Formula, Method, Density [g/cm³]
amorphous As39Si25Se27Te9, an ML model of a learned potential, 3.86
a-Si0.7Ta0.3O1.56N0.39, an ML model of a learned potential, 3.97
a-SiO2-Ta2O5 (molar ratio 91.9:8.1), an ML model of a learned potential, 2.93
a-Se62Sb21Ge17, an ML model of a learned potential, 4.62
a-Se73Sb27, an ML model of a learned potential, 5.01
amorphous Sr58Si20Sc13Al9 oxide, an ML model of a learned potential, 3.91
a-Al2O3-Y2O3-SiO2-TiO2 (molar ratio 52.2:24.8:19.5:3.5), an ML model of a learned potential, 3.58
a-SiO2-Ta2O5-TiO2 (molar ratio 69.1:21.2:9.7), an ML model of a learned potential, 3.92
amorphous Si58Y35Sc7 oxynitride with 5% N, an ML model of a learned potential, 3.49
a-S61Si23Sb10Te6, an ML model of a learned potential, 2.42
amorphous Ge27Ga8Te65, an ML model of a learned potential, 5.30
a-Al2O3-MgO-La2O3-SiO2 (molar ratio 54.8:32.3:6.5:6.5), an ML model of a learned potential, 3.27